Approximate values: calculated results with some random noise added.

For reference, the approximate r2SCAN with HSE06 band edges barrier height Φ_Bn for GaN(000-1) with a NiGa overlayer (remark: this method failed its lab check) is 0.76 eV.
The short answer is that the approximate DFT (r2SCAN) E_m in the (0 0 1) plane for Va(O)-mediated C(O) diffusion in wurtzite BeO (neutral) is 3.29 eV.
If approximate hybrid DFT (HSE06) is used for diffusion of interstitial Cu in monoclinic HfO2 (+2 charge state, unpaired electrons: 1), the resulting 3D migration energy barrier E_m is 3.64 eV.
Method: approximate hybrid DFT (HSE06); property: energy at the Ga site in the second atomic layer of GaAs relative to the main interface site; structure: the Zn-on-Al or Zn-on-Ga substitutional defect at the interface of AlAs on (001) GaAs (1.56×10¹⁴ cm⁻²); value: about 0.06 eV.
Entry for a Sn–H defect pair (Sn(Ga)–H(i)) in zinc blende GaAs (F-43m, #216): approximate hybrid DFT (HSE06) (2+/0) CTL below the CBM = about 0.60 eV.
The approximate DFT (r2SCAN) value of the impurity-vacancy binding energy (positive for attraction) for Va(Ni)-mediated Re(Ni) diffusion in fcc Ni is about 0.1 eV.
With the approximate DFT (r2SCAN) functional, the (+/2-) CTL above the VBM for a vacancy of Ga next to interstitial H in InGaZnO4 (P2/m, an ordered alloy) (remark: the host may rearrange around v_Ga–H_i(+1)) works out to about 0.3 eV.
The approximate DFT (r2SCAN) functional places the W_sep (unrelaxed) for the interface between Ti3Nb and amorphous HfO2 (remark: a learned potential made the glass) at 3.62 J/m².
Note that the approximate hybrid DFT (HSE06) highest solute-jump saddle-point energy E_sp for Va(C)-mediated B(C) diffusion in 4H-SiC (+1 charge state) is about 3.48 eV.
Approximate DFT (r2SCAN) predicts the formation energy of a vacancy for Sn migration by the vacancy mechanism in Al (Fm-3m, fcc, on Al's site, paired with a vacancy of Al) to be about 0.9 eV.
